* SrSn0.5Ti0.5O3/Sr0.5Ca0.5Zr0.25Sn0.75O3 heterojunction, pseudomorphic on KTa0.5Nb0.5O3(001): an ML model of a dielectric-dependent hybrid with spin–orbit coupling (remark: this method failed a lab check) ΔE_v (SrSn0.5Ti0.5O3 relative to Sr0.5Ca0.5Zr0.25Sn0.75O3) 0.4 eV
* La0.5Y0.5ScO3/Ba0.5Ca0.5TiO3 heterojunction, pseudomorphic on K0.5Ag0.5SbO3(001): an ML model of a dielectric-dependent hybrid with spin–orbit coupling (remark: this method failed a lab check) ΔE_v (La0.5Y0.5ScO3 relative to Ba0.5Ca0.5TiO3) -0.2 eV
* La0.5Y0.5GaO3/NaSbO3 on KNbO3(001): an ML model of a dielectric-dependent hybrid with spin–orbit coupling (remark: this method failed a lab check) ΔE_v (La0.5Y0.5GaO3 relative to NaSbO3) 0.5 eV
* PbHf0.75Sn0.25O3/BiYO3 heterojunction, pseudomorphic on CaHfO3(001): an ML model of a dielectric-dependent hybrid with spin–orbit coupling (remark: this method failed a lab check) ΔE_v (PbHf0.75Sn0.25O3 relative to BiYO3) -0.5 eV
* β-(Al0.25Ga0.75)2O3/β-(Al0.75In0.25)2O3 heterojunction, pseudomorphic on β-Al1.25Ga0.75O3(010): an ML model of a dielectric-dependent hybrid with spin–orbit coupling (remark: this method failed a lab check) ΔE_v (β-Al0.5Ga1.5O3 relative to β-Al1.5In0.5O3) 0.3 eV
* Ca0.5Pb0.5HfO3/Ca0.5Pb0.5Hf0.25Ge0.75O3 heterojunction, pseudomorphic on SrTiO3(001): an ML model of a dielectric-dependent hybrid with spin–orbit coupling (remark: this method failed a lab check) ΔE_v (Ca0.5Pb0.5HfO3 relative to Ca0.5Pb0.5Hf0.25Ge0.75O3) 0.2 eV
* β-Al0.75In0.5Ga0.75O3/β-AlGaO3 heterojunction, pseudomorphic on β-Al0.75In0.5Ga0.75O3(010): an ML model of a dielectric-dependent hybrid with spin–orbit coupling (remark: this method failed a lab check) ΔE_v (β-Al0.75In0.5Ga0.75O3 relative to β-AlGaO3) 0.0 eV
* K0.5Ag0.5NbO3/K0.5Na0.5NbO3 heterojunction, pseudomorphic on GdScO3(001): an ML model of a dielectric-dependent hybrid with spin–orbit coupling (remark: this method failed a lab check) ΔE_v (K0.5Ag0.5NbO3 relative to K0.5Na0.5NbO3) 0.3 eV
* BaTiO3/KTa0.5Nb0.5O3 heterojunction, pseudomorphic on KTaO3(001): an ML model of a dielectric-dependent hybrid with spin–orbit coupling (remark: this method failed a lab check) ΔE_v (BaTiO3 relative to KTa0.5Nb0.5O3) 0.3 eV
* β-Al0.75In0.25GaO3/β-(Al0.625Ga0.375)2O3 heterojunction, pseudomorphic on β-Ga2O3(001): an ML model of a dielectric-dependent hybrid with spin–orbit coupling (remark: this method failed a lab check) ΔE_v (β-Al0.75In0.25GaO3 relative to β-Al1.25Ga0.75O3) 0.2 eV
* β-Al0.5In0.5GaO3/β-AlIn0.5Ga0.5O3 heterojunction, pseudomorphic on β-Al0.25In0.5Ga1.25O3(010): an ML model of a dielectric-dependent hybrid with spin–orbit coupling (remark: this method failed a lab check) ΔE_v (β-Al0.5In0.5GaO3 relative to β-AlIn0.5Ga0.5O3) 0.2 eV
* Sr0.5Pb0.5SnO3/LaYO3 heterojunction, pseudomorphic on SrZrO3(001): an ML model of a dielectric-dependent hybrid with spin–orbit coupling (remark: this method failed a lab check) ΔE_v (Sr0.5Pb0.5SnO3 relative to LaYO3) 0.4 eV
* β-Al0.25In0.25Ga1.5O3/β-(Al0.625Ga0.375)2O3 heterojunction, pseudomorphic on β-Al1.25In0.5Ga0.25O3(−201): an ML model of a dielectric-dependent hybrid with spin–orbit coupling (remark: this method failed a lab check) ΔE_v (β-Al0.25In0.25Ga1.5O3 relative to β-Al1.25Ga0.75O3) 0.4 eV
* NaTaO3/LaScO3 on SrTiO3(001): an ML model of a dielectric-dependent hybrid with spin–orbit coupling (remark: this method failed a lab check) ΔE_v (NaTaO3 relative to LaScO3) -0.4 eV
* YAl0.25In0.75O3/BiIn0.25Lu0.75O3 heterojunction, pseudomorphic on SrSnO3(001): an ML model of a dielectric-dependent hybrid with spin–orbit coupling (remark: this method failed a lab check) ΔE_v (YAl0.25In0.75O3 relative to BiIn0.25Lu0.75O3) -0.9 eV
* AgSbO3/Ba0.5Sr0.5HfO3 on BaHf0.25Ti0.75O3(001): an ML model of a dielectric-dependent hybrid with spin–orbit coupling (remark: this method failed a lab check) ΔE_v (AgSbO3 relative to Ba0.5Sr0.5HfO3) 0.9 eV
* LaGa0.75Sc0.25O3/K0.5Ag0.5Nb0.75Sb0.25O3 heterojunction, pseudomorphic on SrSn0.75Ti0.25O3(001): an ML model of a dielectric-dependent hybrid with spin–orbit coupling (remark: this method failed a lab check) ΔE_v (LaGa0.75Sc0.25O3 relative to K0.5Ag0.5Nb0.75Sb0.25O3) -0.2 eV
* NaTaO3/PbHfO3 heterojunction, pseudomorphic on PbZrO3(001): an ML model of a dielectric-dependent hybrid with spin–orbit coupling (remark: this method failed a lab check) ΔE_v (NaTaO3 relative to PbHfO3) -0.6 eV
* β-(Al0.125Ga0.875)2O3/β-Al0.75In0.5Ga0.75O3 heterojunction, pseudomorphic on β-Al0.5In0.5GaO3(001): an ML model of a dielectric-dependent hybrid with spin–orbit coupling (remark: this method failed a lab check) ΔE_v (β-Al0.25Ga1.75O3 relative to β-Al0.75In0.5Ga0.75O3) 0.0 eV
* β-(Al0.75Ga0.25)2O3/β-Al0.25In0.25Ga1.5O3 heterojunction, pseudomorphic on β-Ga2O3(−201): an ML model of a dielectric-dependent hybrid with spin–orbit coupling (remark: this method failed a lab check) ΔE_v (β-Al1.5Ga0.5O3 relative to β-Al0.25In0.25Ga1.5O3) -0.5 eV
* β-(In0.125Ga0.875)2O3/β-(In0.25Ga0.75)2O3 heterojunction, pseudomorphic on β-Ga2O3(001): an ML model of a dielectric-dependent hybrid with spin–orbit coupling (remark: this method failed a lab check) ΔE_v (β-In0.25Ga1.75O3 relative to β-In0.5Ga1.5O3) -0.1 eV
* La0.5Y0.5ScO3/SrSnO3 heterojunction, pseudomorphic on CaHfO3(001): an ML model of a dielectric-dependent hybrid with spin–orbit coupling (remark: this method failed a lab check) ΔE_v (La0.5Y0.5ScO3 relative to SrSnO3) 0.8 eV
* β-(Al0.75Ga0.25)2O3/β-(Al0.375Ga0.625)2O3 heterojunction, pseudomorphic on β-Al1.5In0.25Ga0.25O3(001): an ML model of a dielectric-dependent hybrid with spin–orbit coupling (remark: this method failed a lab check) ΔE_v (β-Al1.5Ga0.5O3 relative to β-Al0.75Ga1.25O3) -0.2 eV
* Sr0.5Pb0.5TiO3/KTa0.75Nb0.25O3 heterojunction, pseudomorphic on KTa0.75Nb0.25O3(001): an ML model of a dielectric-dependent hybrid with spin–orbit coupling (remark: this method failed a lab check) ΔE_v (Sr0.5Pb0.5TiO3 relative to KTa0.75Nb0.25O3) 1.0 eV
* LaGa0.25Y0.75O3/LaScO3 heterojunction, pseudomorphic on BaSn0.5Ge0.5O3(001): an ML model of a dielectric-dependent hybrid with spin–orbit coupling (remark: this method failed a lab check) ΔE_v (LaGa0.25Y0.75O3 relative to LaScO3) 0.0 eV
* PbZrO3/KNbO3 heterojunction, pseudomorphic on KTa0.5Nb0.5O3(001): an ML model of a dielectric-dependent hybrid with spin–orbit coupling (remark: this method failed a lab check) ΔE_v (PbZrO3 relative to KNbO3) 0.8 eV
* PbTiO3/KSbO3 heterojunction, pseudomorphic on GdScO3(001): an ML model of a dielectric-dependent hybrid with spin–orbit coupling (remark: this method failed a lab check) ΔE_v (PbTiO3 relative to KSbO3) 1.5 eV
* BiYO3/PbHfO3 heterojunction, pseudomorphic on AgTaO3(001): an ML model of a dielectric-dependent hybrid with spin–orbit coupling (remark: this method failed a lab check) ΔE_v (BiYO3 relative to PbHfO3) 0.4 eV
* β-Al0.75In0.25GaO3/β-(Al0.625Ga0.375)2O3 heterojunction, pseudomorphic on β-Al1.25In0.5Ga0.25O3(−201): an ML model of a dielectric-dependent hybrid with spin–orbit coupling (remark: this method failed a lab check) ΔE_v (β-Al0.75In0.25GaO3 relative to β-Al1.25Ga0.75O3) 0.3 eV
* BaTi0.5Ge0.5O3/Ba0.5Pb0.5TiO3 heterojunction, pseudomorphic on Sr0.5Pb0.5HfO3(001): an ML model of a dielectric-dependent hybrid with spin–orbit coupling (remark: this method failed a lab check) ΔE_v (BaTi0.5Ge0.5O3 relative to Ba0.5Pb0.5TiO3) -0.5 eV
* β-Al0.25In0.25Ga1.5O3/β-Al0.75In0.5Ga0.75O3 on β-Al0.75In0.25GaO3(001): an ML model of a dielectric-dependent hybrid with spin–orbit coupling (remark: this method failed a lab check) ΔE_v (β-Al0.25In0.25Ga1.5O3 relative to β-Al0.75In0.5Ga0.75O3) -0.1 eV
* SrTiO3/SrZr0.5Hf0.5O3 heterojunction, pseudomorphic on SrZr0.5Ti0.5O3(001): an ML model of a dielectric-dependent hybrid with spin–orbit coupling (remark: this method failed a lab check) ΔE_v (SrTiO3 relative to SrZr0.5Hf0.5O3) 0.9 eV